Predictions of a model fitted to DFT for known or invented materials (not simulated directly)

tetragonal CuAg₃Sr (I4mm, no. 107) by ML-r2SCAN → imaginary part of the dielectric constant due to interband transitions at 1.25 eV 21.4
orthorhombic PdHf₄Ge₃ (Pmm2, no. 25) by ML-r2SCAN → imaginary part of the dielectric constant due to interband transitions at 1.25 eV 26.1
tetragonal Bi₂InAl₇P₂ (I4/mmm, no. 139) by ML-r2SCAN → imaginary part of the dielectric constant due to interband transitions at 1.25 eV 31.8
rhombohedral AlIn₁₆Sc₂ (R3m, no. 160) by ML-r2SCAN → imaginary part of the dielectric constant due to interband transitions at 1.25 eV 63
orthorhombic WRh₄Nb₄Mg₅ (Cmmm, no. 65) by ML-r2SCAN → imaginary part of the dielectric constant due to interband transitions at 1.25 eV 40.4
rhombohedral Pt₄Ti₃Sc (R3̄m, no. 166) by ML-r2SCAN → imaginary part of the dielectric constant due to interband transitions at 1.25 eV 32.8
orthorhombic Pt₃NiTa₂ (Pmm2, no. 25) by ML-r2SCAN → imaginary part of the dielectric constant due to interband transitions at 1.25 eV 21.5
tetragonal AuRh₄Sc₅ (P4/mmm, no. 123) by ML-r2SCAN → imaginary part of the dielectric constant due to interband transitions at 1.25 eV 23.4
tetragonal Ga₄Au₈Ba (I4/mmm, no. 139) by ML-r2SCAN → imaginary part of the dielectric constant due to interband transitions at 1.25 eV 39.1
orthorhombic Au₂₃ZnAl₄Zr₂ (Imm2, no. 44) by ML-r2SCAN → imaginary part of the dielectric constant due to interband transitions at 1.25 eV 39.2
Sr2AuGaN (P21/m) by ML-r2SCAN+rVV10 → imaginary part of the dielectric constant due to interband transitions at 1.25 eV 9.1
rhombohedral CuLa₈Zr₃ (R3m, no. 160) by ML-r2SCAN → imaginary part of the dielectric constant due to interband transitions at 1.25 eV 47.6
tetragonal PdPtHf (P4/nmm, no. 129) by ML-r2SCAN → imaginary part of the dielectric constant due to interband transitions at 1.25 eV 17.7
rhombohedral RhCoLa₅C₅ (R3̄m, no. 166) by ML-r2SCAN+rVV10 → imaginary part of the dielectric constant due to interband transitions at 1.25 eV 20.1
tetragonal AgHoLa₂ (P4mm, no. 99) by ML-r2SCAN → imaginary part of the dielectric constant due to interband transitions at 1.25 eV 36.3
tetragonal TaCo₂Ge₂Rh₄ (P4mm, no. 99) by ML-r2SCAN → imaginary part of the dielectric constant due to interband transitions at 1.25 eV 35.2
Hg2PtSn8 (P4/mmm) by ML-r2SCAN → imaginary part of the dielectric constant due to interband transitions at 1.25 eV 56.9
hexagonal Pt₃Nb₅ (P6₃/mcm, no. 193) by ML-r2SCAN → imaginary part of the dielectric constant due to interband transitions at 1.25 eV 45.2
rhombohedral Y₃Sc₅As₈ (R3̄m, no. 166) by ML-r2SCAN+rVV10 → imaginary part of the dielectric constant due to interband transitions at 1.25 eV 13.1
rhombohedral AlNi₂Si₄ (R3̄m, no. 166) by ML-r2SCAN → imaginary part of the dielectric constant due to interband transitions at 1.25 eV 12.7
Ni3Cu2In2 (C2/m) by ML-r2SCAN → imaginary part of the dielectric constant due to interband transitions at 1.25 eV 20.0
orthorhombic NiZnPd₂ (Cmmm, no. 65) by ML-r2SCAN → imaginary part of the dielectric constant due to interband transitions at 1.25 eV 28.7
orthorhombic Y₃CsGe₅ (Cmcm, no. 63) by ML-r2SCAN → imaginary part of the dielectric constant due to interband transitions at 1.25 eV 16.6
orthorhombic TcNb₃NpB₃ (Cmmm, no. 65) by ML-r2SCAN → imaginary part of the dielectric constant due to interband transitions at 1.25 eV 34.9
rhombohedral Au₄Sc₂Mg₃Ca (R3m, no. 160) by ML-r2SCAN → imaginary part of the dielectric constant due to interband transitions at 1.25 eV 25.1
orthorhombic Ag₂Ga₄Eu₂Ca₃Ge₄ (Amm2, no. 38) by ML-r2SCAN → imaginary part of the dielectric constant due to interband transitions at 1.25 eV 20.9
rhombohedral GaZn₂Au₄Ca (R3̄m, no. 166) by ML-r2SCAN → imaginary part of the dielectric constant due to interband transitions at 1.25 eV 31.2
trigonal TaTi₃Si₂C₂ (P3m1, no. 156) by ML-r2SCAN → imaginary part of the dielectric constant due to interband transitions at 1.25 eV 22.6
monoclinic V₂₁Dy₂Eu₃Si₁₀ (C2/m, no. 12) by ML-r2SCAN → imaginary part of the dielectric constant due to interband transitions at 1.25 eV 32.2
orthorhombic Au₄ZnBa (Cmcm, no. 63) by ML-r2SCAN → imaginary part of the dielectric constant due to interband transitions at 1.25 eV 32.9
Cs2HfInGa (P63/mmc) by ML-r2SCAN → imaginary part of the dielectric constant due to interband transitions at 1.25 eV 12.3
Y2Nb2Al6RuAu7 (I4/mmm) by ML-r2SCAN → imaginary part of the dielectric constant due to interband transitions at 1.25 eV 28.6